Estimates for ideal, clean interfaces

| compound | method | remark | interface separation energy [J m⁻²] |
|---|---|---|---|
| P6₃/mmc Ru(0001)/Ibam SiS₂(110) | surrogate r²SCAN+rVV10 | this method failed a lab check: work of separation | 1.38 |
| P6₃/mmc Zr(0001)/P3̄m1 BaMg₂Bi₂(0001) | surrogate r²SCAN+rVV10 | this method failed a lab check: work of separation | 1.66 |
| Pbcn AlTaO₄(010)/F4̄3m ThNiSn(110) | surrogate r²SCAN+rVV10 | - | 1.32 |
| P4/mmm TiAl(110)/P6̄2m TaN(112̄0) | surrogate r²SCAN+rVV10 | - | 3.65 |
| Cmc2₁ SrBi₂Ta₂O₉(100)/R3̄m NaErS₂(101̄4) | surrogate r²SCAN+rVV10 | - | 1.09 |
| Fm-3m NaI(100) on F-43m LuNiSb(100) | surrogate r²SCAN+rVV10 | - | 0.95 |
| Pnma LaYO₃(100)/Pmc2₁ ScAlN₂(110) [wurtzite (10-10)] | surrogate r²SCAN+rVV10 | - | 2.12 |
| Fm-3m PbS(100) on Fd-3m ZnFe2O4(100) | surrogate r²SCAN+rVV10 | - | 1.2 |
| P6̄2m TaN(112̄0)/Fddd TiSi₂(010) | surrogate r²SCAN+rVV10 | - | 2.44 |
| Fm3̄m Yb(100)/Immm RbO(011) | surrogate r²SCAN+rVV10 | this method failed a lab check: work of separation | 0.37 |
| Pm-3m ZrRu(110) on Fm-3m Na2S(111) | surrogate r²SCAN+rVV10 | this method failed a lab check: work of separation | 0.67 |
| P6₃/m LaBr₃(101̄0)/R3̄m B₆O(0001) | surrogate r²SCAN+rVV10 | - | 0.5 |
| R-3m Bi3Se4(0001) on Fd-3m LuIr2(110) | surrogate r²SCAN+rVV10 | - | 2.41 |
| P4₂/mnm TiO₂(100)/P3̄m1 Tm₂O₂S(011̄1) | surrogate r²SCAN+rVV10 | - | 0.9 |
| P-6m2 TaN(10-10) on I4/mmm Bi2O2Te(112) | surrogate r²SCAN+rVV10 | this method failed a lab check: work of separation | 0.48 |
| F4̄3m GaAs(110)/Fm3̄m K₂Te(110) | surrogate r²SCAN+rVV10 | - | 0.5 |